Approximate values from a learned model for real and hypothetical materials

ML-HSE predicts that Zn2TiO4 (space group R-3) has a static permittivity of 8.4. ML-r2SCAN+rVV10 gives Cu2GeS3(010) grown on SrMg2Sb2(0001) (remark: this method failed a lab check) a work of separation of 0.82 J/m². ML-r2SCAN+rVV10 with HSE06 band edges gives the CaF2(111)/Li2S(111) heterointerface a valence offset (film less substrate) of -4.53 eV. ML-r2SCAN+D3 predicts that amorphous Ge20Sb14Se66 (remark: a learned potential made the glass) has a formation energy of -0.18 eV/atom. ML-r2SCAN+rVV10 gives BaCu2GeS4(10-10) surface (space group P3221) an ionization energy of 4.47 eV. ML-r2SCAN+rVV10 gives the NiSi2(110)–1L MoSi2N4 interface a unrelaxed work of separation of 0.34 J/m². ML-r2SCAN+rVV10 predicts that Cs2Pd3Se4 (space group Pnnm) has a mean lattice thermal conductivity with one isotope of each element at 300 K by the Boltzmann equation in r2SCAN of 1.48 W/(m K). an ML model of a dielectric-dependent hybrid + SOC predicts that the Ba0.5Pb0.5HfO3/PbTiO3 heterojunction, strained to Ca0.5Pb0.5HfO3 (001) (remark: this method failed a lab check) has an electron barrier from the first layer into the second of -1.26 eV. ML-r²SCAN predicts that CaMg8Ta8N6O14 (space group P1) has a static permittivity of 18.6. ML-r²SCAN predicts that the dilute limit of Ni doping in copper (Cu) has a heat of solution from its element of 0.08 eV. ML-r²SCAN gives Ta8GePC5Se2 (space group P-3m1) a bulk modulus of 109 GPa. ML-HSE06 + SOC predicts that the InAsP (P content 93.75%)/ZnMgSe (Zn content 37.5%) heterojunction, strained to InP (001) (remark: this method failed a lab check) has an electron barrier from the first layer into the second of 0.62 eV. an ML model of the study of a defect (r2SCAN, against HSE06's band edges) predicts that an interstitial H atom in SrZn2O3 (space group Immm) (remark: further charges may be stable) has a defect's formation energy in mid-gap, under the growth that favours it of 0.66 eV. ML-r²SCAN gives AgSrInF6 (space group P42nm) a shear modulus of 11.6 GPa. ML-r²SCAN gives amorphous silicon lanthanum oxide (Si0.52La0.48O1.76) (remark: a learned potential made the glass) an estimated gap with tail states of 4.55 eV. ML-r²SCAN gives Cs5AgF6 (space group C2/m) an energy of formation of -2.59 eV/atom.